Machine-learning estimates, not calculations

TiN(001) on MgWO4(−111) (wolframite structure)
functional: ML-r2SCAN+rVV10
remark: this method failed a lab check: a work of adhesion's change between two substrates
work of separation: 1.1 J/m²

P4/nmm ZrS(001) on Pm-3m SrTl(100)
functional: ML-r2SCAN+rVV10
work of separation: 1 J/m²

I4/mmm In (101)/P4₂/mnm RuO₂ (100) interface
functional: ML-r2SCAN+rVV10
work of separation: 1.7 J/m²

Cmcm NbB (010)/R3̄c LaCuO₃ (112̄0) interface
functional: ML-r2SCAN+rVV10
work of separation: 5.4 J/m²

Pnma PdSi(011) on P63/mmc NbSe2(0001)
functional: ML-r2SCAN+rVV10
work of separation: 1 J/m²

Pm3̄m PaIr₃ (100)/Pm3̄m HoRh (100) interface
functional: ML-r2SCAN+rVV10
work of separation: 4.8 J/m²

P4/nmm WO₃ (001)/F4̄3m AlP (110) interface
functional: ML-r2SCAN+rVV10
work of separation: 0.8 J/m²

I4/mmm Pt₂Si (101)/Fm3̄m Ag (111) interface
functional: ML-r2SCAN+rVV10
work of separation: 2.4 J/m²

P63/mmc TiSe(10-10) on Pm-3n Nb3Sn(100)
functional: ML-r2SCAN+rVV10
work of separation: 2.3 J/m²

P4/mmm TiAl (101)/F4̄3m GaP (110) interface
functional: ML-r2SCAN+rVV10
remark: this method failed a lab check: work of separation
work of separation: 2.1 J/m²

P63/mcm Hf5Ge3(10-10) on Fd-3m Si(110)
functional: ML-r2SCAN+rVV10
remark: this method failed a lab check: work of separation
work of separation: 3.6 J/m²

Pnma ZrGe (010)/C2/m Nb₂Se (001) interface
functional: ML-r2SCAN+rVV10
work of separation: 1.7 J/m²

P6̄m2 TaN (101̄0)/I4/mcm Fe₂B (211) interface
functional: ML-r2SCAN+rVV10
work of separation: 2.4 J/m²

I4̄2m Cu₂CdGeTe₄ (110)/I4₁/a BaMoO₄ (101) interface
functional: ML-r2SCAN+rVV10
work of separation: 0.4 J/m²

Fd3̄m Lu₂Sn₂O₇ (110)/C222₁ Y₃TaO₇ (100) interface
functional: ML-r2SCAN+rVV10
work of separation: 1.4 J/m²

Pm3̄m Ti₃AlC (100)/Pm3̄m YbPd (111) interface
functional: ML-r2SCAN+rVV10
work of separation: 3 J/m²

P4/mmm MnPd (110)/I4/mcm TlInSe₂ (110) interface
functional: ML-r2SCAN+rVV10
remark: this method failed a lab check: work of separation
work of separation: 1.4 J/m²

I4₁/amd Sn (110)/Fm3̄m PbSe (110) interface
functional: ML-r2SCAN+rVV10
remark: this method failed a lab check: work of separation
work of separation: 0.7 J/m²

Cc Cu2GeS3(010) on Pna21 LiB3O5(100)
functional: ML-r2SCAN+rVV10
work of separation: 0.8 J/m²

Pnma InSbS₃ (001)/Pm3̄m SrTiO₃ (100) interface
functional: ML-r2SCAN+rVV10
work of separation: 0.5 J/m²

Pbam Ca₂SnO₄ (010)/Pm3̄m BaSnO₃ (110) interface
functional: ML-r2SCAN+rVV10
work of separation: 1.9 J/m²

Cmcm ZrTe5(010) on Im-3m W(111)
functional: ML-r2SCAN+rVV10
work of separation: 1.9 J/m²

P42/mnm RuO2(101) on P42/m La2Pd2O5(100)
functional: ML-r2SCAN+rVV10
remark: this method failed a lab check: work of separation
work of separation: 1.3 J/m²

Li(110) on C-ended Ti3AlC(111) (antiperovskite structure)
functional: ML-r2SCAN+rVV10
remark: this method has passed no lab check, and failed one on pairs that react
work of separation: 2.4 J/m²

R3̄ Mo₃Te₄ (112̄0)/Pm3̄m HfRu (100) interface
functional: ML-r2SCAN+rVV10
work of separation: 2.3 J/m²

P6₃/mmc Re (0001)/Fd3̄m LaPt₂ (110) interface
functional: ML-r2SCAN+rVV10
work of separation: 3.4 J/m²

Im3̄m W (100)/P6₃/mmc LiO (101̄2) interface
functional: ML-r2SCAN+rVV10
remark: this method failed a lab check: work of separation
work of separation: 7.2 J/m²

Pm-3m LaZn(110) on Fm-3m Au(111)
functional: ML-r2SCAN+rVV10
work of separation: 2.7 J/m²

Fd-3m YNi2(111) on Pm-3m ScPd3(111)
functional: ML-r2SCAN+rVV10
work of separation: 3.3 J/m²

F4̄3m TiPtGe (110)/R3̄m RbDyO₂ (101̄4) interface
functional: ML-r2SCAN+rVV10
work of separation: 1.5 J/m²

P6₃/mmc Zr (0001)/Pnma ZrGe (110) interface
functional: ML-r2SCAN+rVV10
work of separation: 3.1 J/m²

P6₄22 TaSi₂ (101̄0)/I4/mcm V₅Si₃ (100) interface
functional: ML-r2SCAN+rVV10
work of separation: 4.4 J/m²